Surrogate-model predictions

Task: estimate the ML-predicted r2SCAN+rVV10 result for Ni(111) on Ga-ended Ti2GaC(0001) (211 MAX structure) (remark: this method has passed no lab check, and failed one on pairs that react).
Answer: reversible work per unit area to separate the interface into two free surfaces 4.27 J/m^2

Q: What does ML-predicted r2SCAN+rVV10 give for a Mo(100)/CaBr₂(100) stack (remark: this method failed a lab check: work of separation)?
A: The work per unit area to separate the interface into two free surfaces is 0.72 J/m^2.

Task: estimate the ML-predicted r2SCAN+rVV10 result for Pbcn Mo2C(010) on Pnma CoB(001).
Answer: work per unit area to separate the interface into two free surfaces 4.8 J/m^2

Q: What does ML-predicted r2SCAN+rVV10 give for a Ni₃N(0001)/TiIr₃(111) stack?
A: The work per unit area to separate the interface into two free surfaces is 5.32 J/m^2.

Q: What does ML-predicted r2SCAN+rVV10 give for a NbSe₂(0001)/tetragonal ZrO₂(100) stack (remark: this method failed a lab check: work of separation)?
A: The work per unit area to separate the interface into two free surfaces is 0.51 J/m^2.

Task: estimate the ML-predicted r2SCAN+rVV10 result for a GeAsSe(001)/PbSe(100) stack.
Answer: work per unit area to separate the interface into two free surfaces 0.3 J/m^2

Q: What does ML-predicted r2SCAN+rVV10 give for a LaMg₃(100)/HoHg(100) stack?
A: The work per unit area to separate the interface into two free surfaces is 2.36 J/m^2.

Task: estimate the ML-predicted r2SCAN+rVV10 result for P-6m2 NbN(10-10) on Fmmm Rb2P3(111) (remark: this method failed a lab check: work of separation).
Answer: work per unit area to separate the interface into two free surfaces 0.78 J/m^2

Q: What does ML-predicted r2SCAN+rVV10 give for a PtIn₂(111)/Nb₂GaC(0001) stack?
A: The work per unit area to separate the interface into two free surfaces is 3 J/m^2.

Q: What does ML-predicted r2SCAN+rVV10 give for a HgIn(011̄2)/Sr₃SiO(100) stack (remark: this method failed a lab check: work of separation)?
A: The work per unit area to separate the interface into two free surfaces is 1.42 J/m^2.

Task: estimate the ML-predicted r2SCAN+rVV10 result for a PrB₆(111)/NaNO₃(0001) stack (remark: this method failed a lab check: work of separation).
Answer: work per unit area to separate the interface into two free surfaces 0.78 J/m^2

Q: What does ML-predicted r2SCAN+rVV10 give for a WC(101̄0)/V₃B₂(110) stack?
A: The work per unit area to separate the interface into two free surfaces is 6.19 J/m^2.